Learned estimates of DFT results for real and hypothetical materials (not simulated directly).

[an ML model of a dielectric-dependent hybrid + SOC] junction between Ba₀.₅Pb₀.₅Hf₀.₂₅Ti₀.₇₅O₃ and Ba₀.₅Sr₀.₅HfO₃, pseudomorphic on Ba₀.₅Pb₀.₅TiO₃(001) (remark: this method failed a lab check): valence-band offset (Ba₀.₅Pb₀.₅Hf₀.₂₅Ti₀.₇₅O₃ minus Ba₀.₅Sr₀.₅HfO₃) = 1.12 eV
[an ML model of a dielectric-dependent hybrid + SOC] junction between BaSnO₃ and LaSc₀.₅In₀.₅O₃, pseudomorphic on BaTiO₃(001) (remark: this method failed a lab check): valence-band offset (BaSnO₃ minus LaSc₀.₅In₀.₅O₃) = -0.66 eV
[an ML model of a dielectric-dependent hybrid + SOC] BiGaO3/NaTaO3 on Ba0.5Ca0.5GeO3(001) (remark: this method failed a lab check): valence-band offset (BiGaO₃ minus NaTaO₃) = 1.33 eV
[an ML model of a dielectric-dependent hybrid + SOC] junction between Sr₀.₅Ca₀.₅SnO₃ and SrZr₀.₇₅Sn₀.₂₅O₃, pseudomorphic on AgNbO₃(001) (remark: this method failed a lab check): valence-band offset (Sr₀.₅Ca₀.₅SnO₃ minus SrZr₀.₇₅Sn₀.₂₅O₃) = -0.21 eV